Surrogate-model predictions

## Sr (111)/orthorhombic perovskite-structured LaInO3 (010) interface
ML-predicted r2SCAN+rVV10 results
remark: this method failed a lab check: a work of adhesion's change between two substrates
work of interfacial separation per unit area: 3.12 J/m2

## P63/mmc V2AlC(0001) on Cmcm HfTe5(010)
ML-predicted r2SCAN+rVV10 results
interface separation energy: 1.99 J/m2

## cubic TiIr3 (111)/orthorhombic ScSi (010)
ML-predicted r2SCAN+rVV10 results
interface separation energy: 3.58 J/m2

## Ni (001)/B-type pentoxide-structured Nb2O5 (111) interface
ML-predicted r2SCAN+rVV10 results
remark: this method failed a lab check: a work of adhesion's change between two substrates
work of interfacial separation per unit area: 1.71 J/m2